# A fitted model's guesses for possibly hypothetical materials (not first-principles results)

compound; space group; theory; phonon cutoff frequency [1/cm]
Zn2InAs2; P-3m1; ML-r2SCAN+rVV10; 214